Crystal	Functional	Band offset VBM(film) − VBM(substrate) [eV]
CaZnF₄(101) (I4₁/a) covered by HgCdO₂(111̄) (C2/m)	ML-r²SCAN+rVV10 with HSE06 band edges	2.97
Rb₂Te(110) (Fm3̄m) covered by YPO₄(100) (I4₁/amd)	ML-r²SCAN+rVV10 with HSE06 band edges	-3.24